According to ML-r²SCAN+U, the orthorhombic Mo3WO7(021) surface (Pbca) (from the bulk band edges) has an ionisation energy of 5.43 eV.
At the ML-DFT (r2SCAN) level, the orthorhombic Sr3(PO4)2(011) surface (P2_12_12_1) (from the bulk band edges) shows an ionisation energy of 5.65 eV.
According to ML-hybrid DFT (HSE06), the monoclinic SrMoO3(101) surface (P2_1/c) (from the bulk band edges) has an ionisation energy of 3.54 eV.
According to ML-DFT (r2SCAN), the orthorhombic GdScO3(100) surface (from the bulk band edges) has an ionisation energy of 6.35 eV.
At the ML-hybrid DFT (HSE06) level, the monoclinic Ba4Nb3F23(13-3) surface (Cc) (from the bulk band edges) shows an ionisation energy of 10.37 eV.
At the ML-hybrid DFT (HSE06) level, the monoclinic C16H8N4Se(301) surface (P2_1) (from the bulk band edges) shows an ionisation energy of 5.62 eV.
At the ML-hybrid DFT (HSE06) level, the tetragonal Al4GeP2Se(110) surface (I-42m) (from the bulk band edges) shows an ionisation energy of 5.74 eV.
According to ML-hybrid DFT (HSE06), the trigonal HfTi2O6(0001) surface (P-31m) (from the bulk band edges) has an ionisation energy of 9.05 eV.